Read every value below as a machine-learned estimate of what the stated method would give, not as a calculation or measurement. Some random noise has been added.

For reference, the ML-HSE06 neutral complex binding energy for Si containing Mn occupying one Si site and a single N interstitial as nearest neighbours is 2.1 eV.
Based on ML-HSE06, the pair binding energy (energy of the isolated neutral defects minus that of the neutral pair) for Nb at a site normally held by Ga paired with one Na atom in an interstitial position at nearest-neighbour distance in GaAs (F-43m) is estimated at 0.4 eV.
For a pair of adjacent defects in SrTiO3 (I4/mcm) comprising the O vacancy and an extra Ti atom between lattice sites, ML-HSE06 gives the binding energy (separated minus paired, all defects neutral) as 0.7 eV.
The table lists the ML-r2SCAN bulk-to-interface segregation energy for a single vanadium interstitial at the boundary between Ge(111) and a film of TaN (remark: an idealized interface) as about -4.1 eV.
Modelling the Fe interstitial at the interface of K (bcc) on Si(111) (remark: an idealized interface) with ML-r2SCAN, one finds that the segregation energy (energy change on moving the dopant from inside the semiconductor to its most stable interface site) is -0.6 eV.
Within ML-HSE06, the neutral binding energy (referenced to the two isolated neutral defects, positive if pairing is favoured) for the 1NN complex of Ni on the Sr sublattice with an interstitial Ag atom in SrTiO3 comes to about 3.80 eV.
When one Si atom in place of a host O atom immediately neighbouring the Zn-on-Al substitution in LaAlO3 (remark: all defects neutral) is treated with ML-HSE06, the pair binding energy is about 1.8 eV.
For SiGe containing one S atom in place of a host Si atom and the W-on-Si substitution as nearest neighbours, the binding energy (energy released when two neutral defects form a neutral pair) at the ML-HSE06 level of theory is 1.5 eV.
The value we adopt for the ML-HSE06 pairing energy (isolated neutral defects minus neutral pair, positive if bound) of silicon containing one Pd atom in an interstitial position and W occupying one Si site as nearest neighbours is 2.67 eV.
Result for a pair of adjacent defects in cubic BN comprising La at a site normally held by B and the Cd-on-B substitution, ML-HSE06 level, binding energy (drop in energy from two distant neutral defects to one neutral pair): 0.0 eV.
Question: For the Sb(0001)/ZnO(10-10) (wurtzite structure) junction incorporating a sheet density of 1.1e15 Cr atoms per cm² (remark: this method failed a lab check: a work of adhesion's change between two substrates), what is the relaxed work of separation (cost per unit area of detaching the film, with the impurity on the more favourable face) in ML-r2SCAN+rVV10? Answer: 1.4 J/m2.
Modelling Cr substituting for Si adjacent to the Co_Si substitutional defect in 4H-SiC with ML-HSE06, one finds that the binding energy (separated minus paired, all defects neutral) is 1.1 eV.
For the relaxed work of separation (impurity left on the energetically preferred surface) for a layer of In(101) on a substrate of scheelite-type BaWO4(001) with B at 1.10 monolayer coverage sandwiched between them (remark: not checked against measurements), the ML-r2SCAN value is 0.40 J/m2.
What does ML-HSE06 give for the interstitial binding energy (relative to the existing neutral cluster and a distant neutral interstitial, positive if bound) of the As4V cluster in silicon after capturing one Ni atom in an interstitial position? 1.6 eV.
Note on B on the Si sublattice as a nearest neighbour of a substitutional La atom in silicon (remark: all defects neutral): pairwise binding energy with ML-HSE06 is 1.3 eV.
This section concerns interstitial Co attached to a vacancy decorated with one Be on adjacent substitutional sites in Ge, whose attachment energy (one extra neutral interstitial joining a neutral cluster, positive if bound) in ML-HSE06 is 2.77 eV.
